Approximate values: calculated results with some random noise added.

Approximate r2SCAN puts the binding energy of the complex for Ti_{Al}¹⁻ + H_{i}¹⁻ → (Ti_{Al}-H_{i})²⁻ (positive means attraction) for Ti at the Al position adjacent to the H interstitial (Ti_{Al}–H_{i}) in sapphire (aluminum(III) oxide) at about 0.02 eV.
The binding energy of the complex for Al_{Ge}¹⁻ + N_{O}¹⁻ → (Al_{Ge}-N_{O})²⁻ (positive means attraction) for Al at the Ge position adjacent to N at the O position (AlGe–NO) in α-quartz germanium(IV) oxide, according to approximate PBE0, is about -1.33 eV.
Using approximate HSE06, we find that the binding energy of the complex for Fermi level at the conduction band minimum (positive means attraction) for Y at the Hf position adjacent to Zr at the Hf position (YHf–ZrHf) in baddeleyite-type hafnium(IV) oxide is about -0.02 eV.
The approximate HSE06 value of the binding energy of the complex for Fermi level in the middle of the gap (positive means attraction) for F at the O position adjacent to Zn at the Ga position (FO–ZnGa) in monoclinic gallium sesquioxide is about 1.32 eV.
Estimated binding energy of the complex for As_{Si}¹⁻ + V_{Si}²⁻ → (As_{Si}-V_{Si})³⁻ (positive means attraction) for As at the Si position adjacent to a vacancy on the Si sublattice (AsSi–VSi) in alpha-quartz silicon(IV) oxide (No. 154) (remark: As_Si–v_Si(-3) may not be converged; the host may rearrange around v_Si(-2)) (approximate PBE0): 1.98 eV.
When Sr on Hf's site next to Sr on Hf's site in HfO2 (Pca21) is treated with approximate PBE0, the binding energy of the complex for Sr_{Hf}²⁻ + Sr_{Hf}²⁻ → (Sr_{Hf}-Sr_{Hf})⁴⁻ (positive means attraction) is about -0.69 eV.
[approximate r2SCAN] The binding energy of the complex for N_{P}⁰ + V_{P}³⁺ → (N_{P}-V_{P})³⁺ (positive means attraction) for N at the P position adjacent to a vacancy on the P sublattice (NP–VP) in cubic gallium monophosphide (remark: N_P–v_P can rearrange into a lower defect; v_P can rearrange into a lower defect) is about 0.01 eV.
The approximate PBE0 functional places the binding energy of the complex for F_{O}¹⁺ + V_{O}¹⁻ → (F_{O}-V_{O})⁰ (positive means attraction) for F at the O position adjacent to a vacancy on the O sublattice (FO–VO) in baddeleyite (zirconium(IV) oxide) at about 0.07 eV.
Approximate r2SCAN | Zr at the La position adjacent to an O self-interstitial (Zr_{La}–O_{i}) in hexagonal lanthanum sesquioxide (No. 164) (remark: the host may rearrange around Zr_La–O_i(-3)) | binding energy of the complex for Zr_{La}¹⁻ + O_{i}²⁻ → (Zr_{La}-O_{i})³⁻ (positive means attraction) | 0.57 eV
For N on Ge's site next to Si on Ge's site in diamond-cubic Ge (Fd-3m), the binding energy of the complex for Fermi level at the valence band maximum (positive means attraction) at the approximate HSE06 level of theory is about 0.19 eV.
